Estimates for ideal, clean interfaces

| Compound | Method | Remark | Ideal work of separation [J m⁻²] |
|---|---|---|---|
| Sb(0001) on Y2Si2O7(111) (thortveitite structure) | ML-estimated r2SCAN+rVV10 | this method failed a lab check: a work of adhesion's change between two substrates | 0.35 |